The numbers that follow are not calculations or measurements: all are machine-learned estimates of what the specified method would give. Some random noise has been added.

Property: work of separation (relaxed separated slabs minus the joined interface, per unit area, with the impurity on its preferred side); system: the Cu(111)/B-ended Mo2B(001) (CuAl2 structure) junction incorporating a sheet density of 1.1e15 S atoms per cm² (remark: not checked against measurements); ML-r2SCAN value: about 0.9 J/m².
Method: ML-HSE06; property: pair binding energy; structure: SnO with P at a site normally held by O sitting right next to Cu substituting for Sn (remark: all defects neutral); value: 0.8 eV.
Here the complex binding energy (sum of the two neutral formation energies minus that of the neutral pair) for Pt at an interstitial site as a nearest neighbour of a single Fe atom replacing Si in SiGe, ordered as zinc blende (the real alloy is random) is given by ML-HSE06 as 1.7 eV.
For the binding energy (energy released when two neutral defects form a neutral pair) of a defect pair in CdTe with an empty Cd lattice site next to an interstitial Sc atom, ML-HSE06 yields 3.4 eV.
What does ML-r2SCAN+rVV10 give for the relaxed separation energy per unit area of Hf-ended HfB2(0001) (aluminium diboride structure) coated with Al(111), with an amount of Si equivalent to 0.44 ML at the boundary (remark: this method has passed no lab check, and failed one on pairs that react)? 2.0 J/m².
The work of separation that ML-r2SCAN+rVV10 assigns to the interface between Cr(110) and NbB(111) (CrB structure) containing F impurities at 6.5e14 cm⁻² (remark: this method has passed no lab check, and failed one on pairs that react) is about 1.9 J/m².
For ReO3(110) (rhenium trioxide structure) coated with Pt(111), with O at a coverage of 0.12 ML at the boundary (remark: not checked against measurements), ML-r2SCAN gives the relaxed work of separation (cost per unit area of detaching the film, with the impurity on the more favourable face) as about 0.2 J/m2.
In the case of the Sb_Si substitutional defect where amorphous HfO1.22N0.52 meets SiGe(001) (remark: an idealized interface; a learned potential made the glass), the segregation energy (negative when the best interface site is more stable than a site inside the semiconductor) from ML-r2SCAN is -0.34 eV.
Note that the ML-r2SCAN solute segregation energy (energy with the dopant at its preferred interface site less that with it in the semiconductor) for the LaNi3/Si(111) interface with a single B interstitial (remark: an idealized interface) is -3.74 eV.
Entry for one Zr atom in an interstitial position at the ZrIr3 (relaxed from COD 1523584)/SiGe(001) interface (remark: an idealized interface): ML-r2SCAN interface segregation energy (lowest-energy interface site minus semiconductor bulk site) = about -2.97 eV.
For the defect-pair binding energy (all species neutral, positive for attraction) for HfO2 (Pca21) with the H_i defect sitting right next to Li occupying one Hf site, the ML-HSE06 value is 5.2 eV.
As for silicon containing one B atom in an interstitial position attached to a vacancy whose nearest neighbours include three S, the trapping energy (energy released when the neutral cluster binds one more neutral interstitial) with ML-HSE06 comes out at 1.5 eV.
If you need the neutral complex binding energy for a complex of the Ag-on-Ti substitution and one La atom in place of a host Ti atom at nearest-neighbour separation in rutile TiO2, ML-HSE06 gives -0.1 eV.
Density functional theory with ML-r2SCAN puts the segregation energy for Bi on the Ge sublattice at the interface between PtSi and Ge(111) (remark: an idealized interface) at -1.3 eV.
The defect binding energy (pair and separate parts all uncharged, positive means bound) for 3C-SiC with substitutional N on the C site sitting right next to an interstitial Mn atom, according to ML-HSE06, is about 1.0 eV.
Applied to the Pb(001)/Sn-ended 211 MAX-type Zr2SnC(0001) junction incorporating C at 0.91 monolayer coverage (remark: this method has passed no lab check, and failed one on pairs that react), ML-r2SCAN+rVV10 gives the film-substrate work of separation (including relaxation, with the impurity remaining on the surface where it is more stable) as about 1.09 J/m².
We report the ML-r2SCAN+rVV10 relaxed interfacial work of separation for a film of Sb(0001) on W2C(111) (ζ-Fe2N structure) with 3.4e14 atoms/cm² of Ti at the interface (remark: this method has passed no lab check, and failed one on pairs that react) as 2.10 J/m2.
